# Estimates from a network trained on simulations for real and hypothetical materials (not calculations)

With ML-r2SCAN, we obtain for Rb$_{2}$Be$_{4}$TcF$_{14}$ (rubidium beryllium technetium fluoride) in P-1, no. 2 a r2SCAN-BTE orientationally averaged lattice thermal conductivity at 300 K in the isotopically pure limit of 0.98 W m-1 K-1.

With ML-r²SCAN+U, we obtain for SrNd$_{2}$NiO$_{5}$ (strontium neodymium nickel oxide) in C2, no. 5 (at T = 300 K) a phonon thermal conductivity of the isotopically pure crystal of 1.83 W m-1 K-1.

Calculations on KSr$_{2}$YBr$_{8}$ (potassium strontium yttrium bromide) in P2/m, no. 10 (at T = 300 K) with ML-r²SCAN+rVV10 yield a phonon thermal conductivity of the isotopically pure crystal of 0.54 W m-1 K-1.

Calculations on Y$_{3}$CuGeSe$_{7}$ in P6$_{3}$, no. 173 with ML-r²SCAN+rVV10 yield a r2SCAN-BTE orientationally averaged lattice thermal conductivity at 300 K in the isotopically pure limit of 1.30 W m-1 K-1.

Calculations on SrHf$_{7}$O$_{15}$ (strontium hafnium oxide) in P-1, no. 2 (temperature: 300) with ML-r2SCAN yield a r2SCAN-BTE orientationally averaged lattice thermal conductivity at 300 K in the isotopically pure limit of 4.3 W m-1 K-1.

Calculations on PrPO$_{4}$ in I4$_{1}$/amd, no. 141 with ML-r2SCAN yield a r2SCAN-BTE orientationally averaged lattice thermal conductivity at 300 K in the isotopically pure limit of 13.2 W m-1 K-1.

Calculations on Ba$_{2}$Sn$_{3}$O$_{8}$ (barium tin oxide) in P6$_{3}$mc, no. 186 (at T = 300 K) with ML-r²SCAN+U yield a phonon thermal conductivity of the isotopically pure crystal of 4.0 W m-1 K-1.

Calculations on Tl$_{2}$NiGeO$_{5}$ in P2$_{1}$, no. 4 (at T = 300 K) with ML-r2SCAN yield a phonon thermal conductivity of the isotopically pure crystal of 1.03 W m-1 K-1.